Estimates, from a fitted model

For each compound: ML-estimated band gap E_g [eV]; ML-estimated hardness H [HV]
CsPr$_{1.98}$Nd$_{0.02}$Ag$_3$Te$_5$ | 1.21 140
Mg$_{0.1}$Fe$_{0.9}$Br$_3$O$_9$ | 2.57 270
Hg1 Na2 Te2 | 1.35 68
As2 Pt1 Rb2 Se6 | 1.33 90
Ag3Te2PS2 | 1.50 150
AgPOsO2 | 2.01 580
monoclinic Ba2 S2 Si1 Te2 (P2$_1$/m, No. 11) | 2.48 210
Ba$_{0.6}$Sr$_{0.4}$Si$_2$ | 1.21 450
Zn$_{0.54}$Ba$_{0.46}$S | 3.29 250
Pb$_{0.96}$Tl$_{0.04}$Te$_{0.5}$Se$_{0.35}$S$_{0.15}$ | 0.33 49
Ba2Ga2Se4S | 2.64 260
Bi$_{1.99}$Sb$_{0.01}$Te$_3$ | 0.17 120
H3 I1 O8 Rb6 | 3.16 140
O8 Sb1 Sn2 V1 | 2.56 1200
Ge1 Rh1 Te3 | 0.43 220
Al2 Pt1 Se10 Ta2 Zn1 | 1.13 280